Estimated by a model fitted to DFT

{"formula": "hexagonal Mo2GaC(10-12)/trigonal HfTe2(0001) stack", "xc": "ML-estimated r2SCAN+rVV10", "interfacial work of separation [J/m²]": 1.18}